Machine-learning estimates, not calculations

Task: estimate the surrogate DFT-r2SCAN result for tin diffusing interstitially in garnet YAG (q = +2).
Answer: migration barrier 1.12 eV

Q: What does ML-predicted DFT-r2SCAN give for antimony diffusing interstitially in monoclinic zirconia (q = +3)?
A: The migration barrier is 2.37 eV.

Q: What does estimated DFT-HSE06 give for hafnium diffusing interstitially in tetragonal tin monoxide (q = +3)?
A: The migration barrier is 1.22 eV.

Task: estimate the estimated DFT-r2SCAN result for boron diffusing interstitially in ordered zinc-blende InGaAs2 (q = -1).
Answer: migration barrier 0.99 eV

Task: estimate the estimated DFT-r2SCAN result for Sn migration by the vacancy mechanism in NiSi2 [Fm-3m] (fluorite-type, on Si's site, paired with a vacancy of Si).
Answer: migration barrier 1.84 eV

Q: What does ML-estimated DFT-r2SCAN give for tungsten diffusing interstitially in zinc-blende aluminum arsenide (q = +1)?
A: The migration barrier is 1.26 eV.

Q: What does surrogate DFT-r2SCAN give for silicon diffusing interstitially in bixbyite indium oxide (q = 0)?
A: The migration barrier is 1.63 eV.

Task: estimate the estimated DFT-r2SCAN result for Mn migration by the interstitial mechanism in Si3N4 [P63/m] (β-phase, charge +3).
Answer: migration barrier 0.29 eV